Crystal	Space group	Theory	Remark	Result
Li₅Mg₂Cu₅As₄	P-4m2, tetragonal	ML-r²SCAN	-	formation enthalpy with spin-orbit coupling -0.5 eV/atom
RbMg₂ZnSb₄	Pnma, orthorhombic	ML-HSE	-	estimated direct gap E_g^dir 0.7 eV
PdH2Se4O14	P21/c	ML-r2SCAN+rVV10	-	13 component of the elastic stiffness tensor in Voigt notation 17 GPa
Mn₆ZnGe	P-6m2, hexagonal	ML-r²SCAN	-	ε_2^inter(1.25 eV) 29
Rb5H6B11O22	C2	ML-r²SCAN	-	maximum longitudinal piezoelectric strain constant 5 pC/N
KNdS₂ (10-14) (R-3m)/GeO₂ (100) (P4₂/mnm) stack	-	ML-r2SCAN+rVV10 with HSE06 band edges	4f levels left out	conduction band offset of KNdS₂ with respect to GeO₂ 2.0 eV
BaCuAmS3	Cmcm	ML-r²SCAN	-	maximum phonon frequency 294 cm⁻¹
Cu2GaSi2	C2/m	ML-r²SCAN	-	reflectivity at 633 nm 61 %
TiV₅Mn₄	P4/mmm, tetragonal	ML-r²SCAN	-	ε_2^inter(1.25 eV) 27
Ta₃VO₆	R3, rhombohedral	ML-SCAN	-	highest magnetic moment on any atom 1.8 Bohr magnetons
Cu₆TaNbSe₈	P-4m2, tetragonal	ML-r2SCAN+rVV10 and r2SCAN	-	magnitude of the hydrostatic piezoelectric coefficient d_h 0.1 pC/N
TaNb10	C2/m	ML-r²SCAN	-	⟨ε_2^inter⟩ (800–2500 nm) 14
Rb3BiF7	Cm	ML-HSE	-	normal-incidence reflectance below the band gap 0.037
Ti₂PS₁₀	P2₁2₁2, orthorhombic	ML-r2SCAN+rVV10	-	estimated derivative of the band gap with respect to ln V 0.6 eV
Ca₂AlCuGe₆Mo	Pmma, orthorhombic	ML-r²SCAN	-	Fermi-surface rms average of v_F 5.1 ×10⁵ m/s
Rh₃Pt₇	C2/m, monoclinic	ML-r²SCAN	-	spectral width of the hyperbolic regime 0.00 eV